# Learned estimates of DFT results for materials that may not exist

SnZr2ThCa3O11 (space group C2/c, no. 15) by ML-r²SCAN -> optical dielectric constant 4.03
Gd3SbO7 (space group P-1) by ML-r²SCAN -> B_0 155 GPa
BaCa3Cd2MoO9 (space group P21/c) by ML-r²SCAN -> formation energy from the elements -2.49 eV atom⁻¹
CoP4O11 (space group P2_1/c, no. 14) by ML-r2SCAN+U and HSE06 -> static relative permittivity 4.80
rubidium lithium tantalum oxide Rb2LiTaO4 (space group Cmc2_1, no. 36), (110) slab by ML-r²SCAN -> VBM depth below vacuum 4.79 eV
WMnLaRbO6 (space group P2_1, no. 4) by ML-r2SCAN+U -> B_0 103 GPa
Ca5Hf2Bi7Ir2 (space group Cmmm) by ML-r2SCAN+rVV10, quasi-harmonic to first order -> average linear CTE at room temperature (r2SCAN) 13.2 ×10⁻⁶ K⁻¹
trigonal CaO2H2(0001)/tetragonal CuInSe2(101) stack by ML-r2SCAN+rVV10 with HSE06 band edges -> valence band offset of CaO2H2 with respect to CuInSe2 -0.77 eV
amorphous Ta71Nb24Si5 oxide by ML-r2SCAN with HSE06's shift (remark: a learned potential made the glass; this method failed a lab check) -> estimated Tauc-plot optical bandgap 4.44 eV
scandium molybdenum carbide ScMo4C4 (space group I4/m, no. 87), (310) slab by ML-r²SCAN -> WF 4.05 eV
magnesium scandium niobium nitride Mg5Sc2Nb2N7 (space group P2/m, no. 10) by ML-r²SCAN -> ω_p 2.78 eV
Mn7CrO16 (space group P2/m), (20-1) surface by ML-r²SCAN -> ΔE_F* (r2SCAN) 1.13 eV